Values estimated by a neural network:

crystal  space group  functional  remark  result
YPd$_{4}$AuAl$_{2}$  I4/mmm  ML-DFT (r2SCAN)  -  compression modulus 144 GPa
InTi$_{4}$S$_{8}$  R$\bar{3}$m  ML-DFT (r2SCAN)  -  Drude plasma frequency 1.93 eV
non-crystalline As$_{25}$Ge$_{10}$Se$_{65}$  -  ML-r2SCAN+D3  a learned potential made the glass  E$_{form}$ -0.07 eV per atom
BaAu$_{6}$Ge$_{3}$  R3  ML-DFT (r2SCAN)  -  shear modulus μ 15.1 GPa